Machine-learning estimates, not calculations

{"compound": "Co2FeAl (100) (Fm-3m) on a molybdenum dioxide (100) (P4_2/mnm) substrate", "method": "surrogate r²SCAN+rVV10", "work of separation [J/m²]": 1.96}
{"compound": "calcium stannate (10-14) (R-3) on a bismuth sulfide (100) (Pnma) substrate", "method": "surrogate r²SCAN+rVV10", "work of separation [J/m²]": 0.6}
{"compound": "R-3m GaGeTe(0001) on P63mc InN(0001)A", "method": "surrogate r²SCAN+rVV10", "work of separation [J/m²]": 0.53}
{"compound": "P6/mmm LaZn5(10-10) on R-3m Sb(01-15)", "method": "surrogate r²SCAN+rVV10", "work of separation [J/m²]": 1.61}
{"compound": "P6/mmm BaAg5(10-10) on Fm-3m Ag(110)", "method": "surrogate r²SCAN+rVV10", "work of separation [J/m²]": 1.96}
{"compound": "I4/m Nb5Se4(100) on Fm-3m KBr(100)", "method": "surrogate r²SCAN+rVV10", "remark": "this method failed a lab check: work of separation", "work of separation [J/m²]": 0.12}
{"compound": "vanadium (110) (Im-3m) on a gold (100) (Fm-3m) substrate", "method": "surrogate r²SCAN+rVV10", "work of separation [J/m²]": 4.04}
{"compound": "Sc5Ge3 (10-11) (P6_3/mcm) on a dinickel germanide (101) (Pnma) substrate", "method": "surrogate r²SCAN+rVV10", "work of separation [J/m²]": 2.92}
{"compound": "molybdenum dioxide (101) (P4_2/mnm) on a vanadium aluminum carbide (0001) (P6_3/mmc) substrate", "method": "surrogate r²SCAN+rVV10", "work of separation [J/m²]": 4.13}
{"compound": "tungsten (100) (Im-3m) on an Ir3Si (001) (I4/mcm) substrate", "method": "surrogate r²SCAN+rVV10", "work of separation [J/m²]": 6.16}
{"compound": "Im-3m Cr(100) on Pm-3m Ni3Si(110)", "method": "surrogate r²SCAN+rVV10", "work of separation [J/m²]": 4.41}
{"compound": "ruthenium aluminide (100) (Pm-3m) on a Ba3P14 (010) (P2_1/c) substrate", "method": "surrogate r²SCAN+rVV10", "remark": "this method failed a lab check: work of separation", "work of separation [J/m²]": 4.01}
{"compound": "Gd2BiO2 (101) (I4/mmm) on a rhodium (110) (Fm-3m) substrate", "method": "surrogate r²SCAN+rVV10", "work of separation [J/m²]": 2.55}
{"compound": "NbGa3 (101) (I4/mmm) on a titanium trialuminide (001) (I4/mmm) substrate", "method": "surrogate r²SCAN+rVV10", "work of separation [J/m²]": 3.14}
{"compound": "cobalt aluminide (111) (Pm-3m) on a magnesium germanium arsenide (110) (I-42d) substrate", "method": "surrogate r²SCAN+rVV10", "remark": "this method failed a lab check: work of separation", "work of separation [J/m²]": 2.81}
{"compound": "I4/mmm Y2BiO2(103) on P-6m2 ZrTe(10-11)", "method": "surrogate r²SCAN+rVV10", "work of separation [J/m²]": 1.58}